Estimates, from a fitted model

Columns: ML-estimated band gap [eV]; ML-estimated energy of formation [eV atom⁻¹]; ML-estimated mean atomic volume [Å^3]; ML-estimated thermal conductivity [W/(m K)]; ML-estimated Debye temperature [K]
AgBiO2 | 2.1, -0.85, 17.52, 1.8, 192
Mn2Cd3O7 | 1.6, -1.61, 11.25, 2.3, 395
SnSe0.31O1.69 | 2.5, -1.69, 14.22, 12, 380
Na3Nb2PS11 | 2.1, -0.91, 23.1, 1.2, 239
Na0.75K2.25WBrO4 | 4.9, -2.23, 20.5, 1.1, 228
In0.74Ga0.26Sb0.24P0.76 | 1.1, -0.30, 25.8, 6.1, 290
CdBiAlTe4 | 0.9, -0.41, 32.9, 0.53, 163
CsPPb0.95Ba0.05S4 | 2.6, -0.81, 28.5, 0.58, 162